Estimates, from a fitted model

For each compound: ML-estimated Debye temperature θ_D [K]; ML-estimated point of fusion [K]; ML-estimated formation enthalpy per atom [eV/atom]
B₆Gd₅Ni₂ | 366 1686 -0.52
Bi2Rh3.395Ba0.105S2 | 209 1287 -0.42
Ga₁₂LaTi₄ | 401 1446 -0.47
MgAu2 | 188 1314 -0.43
AlSi₂W₅ | 420 2343 -0.20
RhSiZr | 399 2343 -1.15
NbSb₃Zr₄ | 300 2127 -0.80
OSiTi | 714 1918 -1.91
FeNi3C | 381 1378 0.03
SmTe₃ | 176 1360 -1.04
OPt₂Si₁.₈Zr₀.₂ | 270 1442 -1.06
C2/c NbNdS₄ | 294 1577 -1.60
Bi₄Ru₃Y₃ | 217 1653 -0.54
CaTaVYb | 186 1250 0.09
ErOs4As12 | 343 1674 -0.39
Ti₃Al₀.₆₇Ga₀.₃₃ | 468 1744 -0.29
P2₁/c As₂Mn | 362 1149 -0.27
Eu₂Hf₂O₇ | 437 2520 -3.71
LuMn₂ | 295 1585 -0.15
TaCu₀.₀₃S₁.₄O₀.₆ | 255 1653 -1.60
Al₂DyFe₅ | 397 1515 -0.26
BF₅KO₃Zr₉ | 385 1919 -2.45
Al₂CaMg₂N₄ | 698 1900 -1.30
CeAl6B4OsPd10 | 316 1518 -0.62
P4/nmm CuOSbSe | 268 1053 -0.71
Nb₀.₃₇Ru₀.₆₃ | 368 2162 -0.22
CoTeCl7 | 159 425 -0.75
IrMn₃P | 383 1544 -0.42
FeGeAu | 230 1012 -0.02
Mn₃Sn₀.₀₆P₀.₉₄ | 417 1388 -0.43
NiH3CO4 | 463 774 -1.16
Mn₀.₇₈Co₀.₂₂Pt | 311 1837 -0.43